{"formula": "SrPdAs3", "sg": "I4mm", "xc": "ML-r2SCAN", "θD [K]": 234}
{"formula": "trigonal Ti3Zn2Fe10Ni8Pt", "sg": "P3m1", "xc": "ML-r2SCAN", "θD [K]": 401}
{"formula": "orthorhombic NiYAlO4", "sg": "Imma", "xc": "ML-r2SCAN+U", "θD [K]": 611}
{"formula": "monoclinic W6O13", "sg": "C2/m", "xc": "ML-r2SCAN", "θD [K]": 460}
{"formula": "TiW2Se4", "sg": "C2/m", "xc": "ML-r2SCAN", "θD [K]": 313}
{"formula": "hexagonal F3Se4", "sg": "P63/m", "xc": "ML-r2SCAN", "θD [K]": 140}
{"formula": "Al12Fe7Co3Ni10", "sg": "Immm", "xc": "ML-r2SCAN", "θD [K]": 528}
{"formula": "monoclinic Yb3SbPO", "sg": "P21/m", "xc": "ML-r2SCAN+rVV10", "θD [K]": 237}
{"formula": "monoclinic La8Au2W3", "sg": "C2/m", "xc": "ML-r2SCAN", "θD [K]": 148}
{"formula": "rhombohedral Ba2SrSn9", "sg": "R-3m", "xc": "ML-r2SCAN", "θD [K]": 156}
{"formula": "tetragonal Ca2Al5ZnFePt3", "sg": "P-4m2", "xc": "ML-r2SCAN", "θD [K]": 267}
{"formula": "orthorhombic MnCo3PdS3F24", "sg": "Cmc21", "xc": "ML-r2SCAN", "θD [K]": 262}